Estimates, from a fitted model

Columns: ML-estimated band gap [electron volts]; ML-estimated polycrystalline shear modulus [GPa]
H6SI2N2 | 2.65 5.3
CsLa0.92Al0.08GeS4 | 3.50 13
gold copper chromium oxide Au0.25Cu0.75CrO2 | 2.79 58
RbNdB0.3Te1.7 | 1.08 14
Sn0.5SIn0.5 | 1.20 20
Na2ZnSi4O10 | 6.34 32
Cs2In2SiS6 | 3.36 11
Tl3BiSbBr9 | 2.28 7.6
SnS0.7Se0.3 | 1.02 21
ytterbium niobium bismuth oxide YbNb2BiO8 | 3.69 61
potassium sodium yttrium chloride K2NaYCl6 | 6.56 10
gallium indium phosphide Ga0.2In0.8P | 1.62 37
titanium iron oxide Ti0.85Fe0.15O2 (space group P4_2/mnm, no. 136) | 2.52 100
magnesium cadmium sulfide MgCdS2 (space group I-42d, no. 122) | 3.50 19
KCl0.75Br0.25O3 | 6.68 9
Cs3YbGe2O7 | 3.79 27